Estimates, from a fitted model

ML-estimated band gap E_g [eV]:
BaGd2Ti2Te2Se6 | 0.38
Be<sub>0.25</sub>Mg<sub>0.75</sub>F<sub>2</sub> (P3<sub>1</sub>21) | 11.6
InBa<sub>3</sub>Se<sub>4</sub>F (I4/mcm) | 2.7
Ce<sub>4</sub>NiSb<sub>2</sub>Te<sub>10</sub> | 0.32
Ga<sub>0.2</sub>In<sub>3.8</sub>Se<sub>3</sub> | 0.77
KNbGe<sub>3</sub>O<sub>9</sub> | 4.1
Rb<sub>3</sub>Tb<sub>2</sub>TmTe<sub>5.9</sub>Se<sub>0.1</sub> | 2.1
CsHoInI7 | 2.6
RbGaSe3 | 2.1
CeFe0.2Nd0.8O3 | 2.3
NdCsS<sub>3</sub> | 2.5
WBi<sub>3</sub>O<sub>6</sub>Br<sub>3</sub> | 2.6
BiCu<sub>2</sub>KS<sub>4</sub> | 1.2
Nb<sub>1.88</sub>V<sub>0.12</sub>O<sub>5</sub> | 3.2
Li<sub>4</sub>K<sub>3</sub>B<sub>7</sub>O<sub>14</sub> (P3<sub>1</sub>21) | 6.7
Al<sub>3</sub>Zn<sub>2</sub>KS<sub>7</sub> | 3.7
CrRbSe<sub>2</sub> (Pbca) | 1.3
CeV2FeO8 | 1.7
Sr<sub>0.9</sub>Ca<sub>0.1</sub>ZrN<sub>2</sub> | 1.7
AgTiTlSe<sub>3</sub> | 0.60
Gd2Os2O7 | 0.54
Ca<sub>2</sub>Ga<sub>8</sub>GePd<sub>2</sub>C<sub>8</sub> | 1.5
Pb<sub>0.33</sub>Sn<sub>0.67</sub>Se | 0.23
SrFeSeO | 1.5